Learned estimates of DFT results for known or invented materials:

formula, symmetry, system, functional, remark, result
Sr3Zn2Al3, Cmcm, -, ML-r²SCAN, -, plasma frequency 2.9 eV
"tin-germanium-selenium glass (14 at.% Sn, 26 at.% Ge and 60 at.% Se)", -, -, ML-r²SCAN+rVV10, a learned potential made the glass, Young's modulus of elasticity 21 GPa
CsY2CuSe4, Cmcm, -, ML-r²SCAN and r²SCAN+rVV10, -, static relative permittivity 14
(010) GePbO4 surface, No. 65, -, ML-r²SCAN+rVV10, -, VBM depth below vacuum 7.8 eV
SrMg15Cu2O18, No. 6, "oxygen monovacancy, growth conditions most conducive to defect formation", ML-r²SCAN with HSE06 band edges, further charges may be stable, defect formation energy with EF halfway between the VBM and CBM 2.2 eV
Si34.1B4.7O33N28.2 glass, -, -, ML-r²SCAN with HSE06's shift, a learned potential made the glass; this method failed a lab check, estimated Tauc gap 5.1 eV
"BaSiO3 (001) [P212121] on BaO2H2 (10-1) [P21/c], fit 2", -, -, ML-r²SCAN+rVV10, this method failed a lab check, work of separation 0.8 J/m²
monolayer GaTe on TiS2, -, -, ML-r²SCAN+rVV10, -, unrelaxed work of adhesion 0.2 J/m²
Bi3Ga5S12, No. 230, -, ML-r²SCAN, -, static relative permittivity 48
ZnAlAsS, No. 160, lithium atom occupying a zinc lattice site, ML-r²SCAN with HSE06 band edges, further charges may be stable, ε(0/−1) − Ev 0.3 eV
amorphous Si54B46 oxynitride with 48% N, -, -, ML-r²SCAN, a learned potential made the glass, total dielectric constant (electronic + ionic) 5.1
(11-20) HoThPd6Si surface, No. 160, -, ML-r²SCAN, -, work function Φ 4.1 eV
Zr7Sb11As2Se10, No. 62, -, ML-r²SCAN, -, electrical resistivity at 300 K 78 micro-ohm cm
(001) ordered In0.5Al0.5Se surface, No. 140, -, ML-r²SCAN, -, O adsorption energy (r2SCAN) 0.9 eV
CoOs3, P-6m2, -, ML-r²SCAN, -, bulk modulus 350 GPa
MgHfN2, No. 141, rhodium atom occupying a hafnium lattice site, ML-HSE06, further charges may be stable, ε(0/−1) − Ev 0.7 eV